Surrogate-model predictions

Within ML-r2SCAN+rVV10, cubic CdS(100) on a LiCoO2(10-14) substrate is found to have a work of separation of 0.85 J/m². Within ML-r2SCAN+rVV10, Pm-3m LaCd(100) on Pmn21 Cu2MgSiSe4(010) (remark: this method failed a lab check: work of separation) is found to have a work of separation of 1.99 J/m². Within ML-r2SCAN+rVV10, LaScO3(010) covered by TiN(001) (remark: this method failed a lab check: a work of adhesion's change between two substrates) is found to have a work of separation of 1.59 J/m². Ag2F(10-10) on a LiF(100) substrate was studied in ML-r2SCAN+rVV10 (remark: this method failed a lab check: work of separation), where its work of separation equals 0.37 J/m². Bi2S3(100) on a PtO2(100) substrate was studied in ML-r2SCAN+rVV10, where its work of separation equals 1.24 J/m². Fd-3m YNi2(111) on Pm-3m TiRe(111) was studied in ML-r2SCAN+rVV10, where its work of separation equals 3.8 J/m². Within ML-r2SCAN+rVV10, P6222 CrSi2(10-10) on Fm-3m NaBr(100) is found to have a work of separation of 0.72 J/m². Fm-3m Ir(100) on R-3 Pd20Te7(01-12) was studied in ML-r2SCAN+rVV10, where its work of separation equals 3.71 J/m². LaPb3(111) on a trigonal La2O3(0001) substrate was studied in ML-r2SCAN+rVV10 (remark: this method failed a lab check: work of separation), where its work of separation equals 0.91 J/m². Within ML-r2SCAN+rVV10, P63mc BeO(11-20) on F-43m ThNiSn(110) is found to have a work of separation of 0.72 J/m². Within ML-r2SCAN+rVV10, Pa-3 PdSb2(110) on Fd-3m SrPd2(110) is found to have a work of separation of 2.25 J/m². CoAsS(010) on a LaSF(001) substrate was studied in ML-r2SCAN+rVV10, where its work of separation equals 1.4 J/m². Within ML-r2SCAN+rVV10, ScAs(100) on an AlGaAs2(001) [zincblende (100)] substrate (remark: this method failed a lab check: work of separation) is found to have a work of separation of 1.35 J/m². Pm-3m NdCd(100) on Pnma PtGe(001) was studied in ML-r2SCAN+rVV10, where its work of separation equals 3.22 J/m². Ni3S2(01-12) on a CaSnF6(01-12) substrate was studied in ML-r2SCAN+rVV10 (remark: this method failed a lab check: work of separation), where its work of separation equals 0.5 J/m². Within ML-r2SCAN+rVV10, Ni3S2(10-11) on a Ni3Sn4(001) substrate is found to have a work of separation of 1.48 J/m².